Estimated by a model fitted to DFT

With estimated r²SCAN+rVV10, we obtain for rhombohedral CuInO₂(11-20) covered by rhombohedral RbTmO₂(0001) an ideal work of separation of 0.49 J/m².

Calculations on R-3m B(10-11) on R-3 MgTiO3(0001) with estimated r²SCAN+rVV10 yield an ideal work of separation of 2.68 J/m².